Machine-learning estimates for known or invented materials (not simulated directly).

| compound | symmetry | system | functional | remark | result |
|---|---|---|---|---|---|
| CuS6Br2 | #2 | - | ML-r2SCAN+rVV10 | - | conduction-band effective mass 8.2 m_e |
| (101)-oriented Ti2OsSb2 surface | #62 | - | ML-r2SCAN | - | vacuum work function 4.26 eV |
| monoclinic ZnWO4 (010)/cubic CsH (110) interface, lattice match 2 | - | - | ML-r2SCAN+rVV10 with HSE06 band edges | - | barrier height for holes going from ZnWO4 to CsH -2.76 eV |
| (10-1)-oriented CrSb(AsO4)2 surface | #11 | from the bulk band edges | ML-r2SCAN+U | - | ionization potential (IP) 7.04 eV |
| In0.8125Al0.1875As0.5P0.5/InP heterojunction, strained to GaSb (001) | - | - | ML-HSE06 + SOC | this method failed a lab check | barrier height for holes going from In0.8125Al0.1875As0.5P0.5 to InP 0.10 eV |
| Ga0.5In0.5As/AlSb heterojunction, strained to InP (001) | - | - | ML-HSE06 + SOC | this method failed a lab check | barrier height for holes going from In0.5Ga0.5As to AlSb -0.43 eV |
| Ba9Li3In3Te2S18 | #2 | point defect V_Li, in the growth that favours it most | ML-r2SCAN with HSE06 band edges | further charges may be stable | midgap formation energy 0.06 eV |
| K3ZrBiRu2O10 | #2 | - | ML-DD-RSH-CAM with spin-orbit coupling | - | predicted energy gap 2.63 eV |